Calculated results with some random noise added

Crystal	Symmetry	System	Functional	Remark	Result
polar orthorhombic HfO2	-	N on O's site next to Si on Hf's site	approximate HSE06	-	binding energy associated with N_O(+1) + Si_Hf(0) → N_O–Si_Hf(+1) 1.2 eV
4H-SiC	P63mc	C_Si-O_i pair	approximate HSE06	C_Si–O_i(+1) can rearrange into a lower defect; C_Si–O_i can rearrange into a lower defect	binding energy (positive if they attract) (C_Si(0) + O_i(+1) → C_Si–O_i(+1)) 1.48 eV